ML-r2SCAN+rVV10 with HSE06 band edges predicts that a gadolinium-on-cadmium substitution (Gd_Cd) in Cu₂CdGeSe₄ in I-42m (in the growth regime where the defect forms most readily) (remark: further charges may be stable) has a defect formation energy at mid-gap of 1.08 eV.
ML-r2SCAN+rVV10 with HSE06 band edges predicts that a niobium-on-molybdenum substitution (Nb_Mo) in ordered W₀.₅Mo₀.₅S₂ in P-3m1 (in the growth regime where the defect forms most readily) (remark: further charges may be stable) has a defect formation energy at mid-gap of -0.35 eV.
an ML model of the study of a defect (r2SCAN+rVV10, against HSE06's band edges) gives a phosphorus-on-selenium substitution (P_Se) in K₂Sc₄Sn₂Se₁₁ in P4/ncc (remark: further charges may be stable) a ΔEf of the defect at midgap under optimal growth conditions for its formation of 1.50 eV.
ML-r2SCAN with HSE06 band edges gives H on S's site in LaPS in Pnma (in the growth that favours it most) (remark: further charges may be stable) a defect formation energy at mid-gap of 1.10 eV.
ML-r2SCAN with HSE06 band edges gives a terbium-on-strontium substitution (Tb_Sr) in SrMg₃TiN₄ in I4₁/a (in the growth regime where the defect forms most readily) (remark: further charges may be stable) a defect formation energy at mid-gap of 0.60 eV.
ML-r2SCAN with HSE06 band edges predicts that Pd on Al's site in AlAs in F-43m (in the growth that favours it most) (remark: further charges may be stable) has a defect formation energy at mid-gap of 2.28 eV.
ML-r2SCAN with HSE06 band edges gives a fluorine-on-sulfur substitution (F_S) in CuAlGeS₄ in I-4 (in the growth regime where the defect forms most readily) (remark: further charges may be stable) a defect formation energy at mid-gap of 1.85 eV.
ML-r2SCAN with HSE06 band edges gives Si on Al's site in CuAl3As2Se2 in P-4m2 (in the growth that favours it most) (remark: further charges may be stable) a defect formation energy at mid-gap of 0.80 eV.
ML-r2SCAN with HSE06 band edges gives a nickel-on-lithium substitution (Ni_Li) in Li₄SrP₂ in R-3m (in the growth regime where the defect forms most readily) (remark: further charges may be stable) a defect formation energy at mid-gap of 1.16 eV.
an ML model of the study of a defect (r2SCAN+rVV10, against HSE06's band edges, with one trapped carrier's self-interaction removed) gives a nitrogen-on-iodine substitution (N_I) in GdH₂I in P-3m1 (remark: further charges may be stable) a ΔEf of the defect at midgap under optimal growth conditions for its formation of 3.78 eV.
an ML model of the study of a defect (r2SCAN, against HSE06's band edges) predicts that an interstitial rhodium atom (Rhᵢ) in CaAgLiTe₂ in Pnma (remark: further charges may be stable) has a ΔEf of the defect at midgap under optimal growth conditions for its formation of 2.02 eV.
ML-r2SCAN with HSE06 band edges gives an aluminum self-interstitial (Alᵢ) in Sr₃Al₂N₄ in Pnma (in the growth regime where the defect forms most readily) (remark: further charges may be stable) a defect formation energy at mid-gap of 3.51 eV.